Surrogate-model predictions

| compound | functional | work of separation [J m⁻²] |
|---|---|---|
| Fd-3m C(100) on a Fm-3m K2SnCl6(100) substrate | ML-estimated r2SCAN+rVV10 | 0.36 |
| I4/mmm Gd2BiO2(103) on P4/mmm TaRu(101) | ML-estimated r2SCAN+rVV10 | 2.67 |